Source of all values: a machine-learned model estimating the named method's output, not calculations or measurements. Some random noise has been added.

In the estimated HSE description of a V_{Sb}-H_{Sb} pair in gallium antimonide-I, the pair binding energy (positive means attraction) for neutral pair from neutral constituents is about 1.86 eV.
The predicted best-site segregation energy (interface minus semiconductor interior) for an extra W atom between lattice sites sitting between the ZrNi2Si2 (relaxed from COD 1530965) film and the Si(001) surface (remark: an idealized interface), using estimated r²SCAN, is about -1.9 eV.
Estimated segregation energy (minimum dopant energy over interface sites minus its energy within the semiconductor) for a single Cu interstitial sitting between the Ni3Sn4 film and the Si(001) surface (remark: an idealized interface) (estimated r²SCAN): about -1.50 eV.
Within the estimated HSE approximation, the binding energy (positive if they attract) (between neutral defects) for Ag on Ge's site next to N on Ge's site in diamond-cubic Ge (Fd-3m) takes the value 1.71 eV.
With the estimated HSE functional, the binding energy (positive if they attract) (between neutral defects) for a defect pair of a hydrogen dopant on an oxygen site and a scandium dopant on a hafnium site in Hf1 O4 Zr1 (Pc, ordered alloy) works out to 0.8 eV.
According to estimated HSE, the association energy for neutral defects (energy released on pairing) for Mn incorporated on the Si sublattice complexed with Ta incorporated on the Si sublattice in zinc-blende GeSi (atomically ordered alloy) equals about 1.1 eV.
